Estimated by a model fitted to DFT

- PbF₂(111) [Fm3̄m] grown on InSe(0001) [R3m]: ML-estimated r2SCAN+rVV10 separation work 0.33 J m⁻²
- TaN(112̄0) [P6̄2m] grown on TaIr₃(100) [Pm3̄m]: ML-estimated r2SCAN+rVV10 separation work 3.89 J m⁻²
- Bi₄Se₃(0001) [R3̄m] grown on Ga(001) [Cmce]: ML-estimated r2SCAN+rVV10 separation work 0.66 J m⁻²
- Mg(0001) [P6₃/mmc] grown on ScNi₂(111) [Fd3̄m]: ML-estimated r2SCAN+rVV10 separation work 2.7 J m⁻²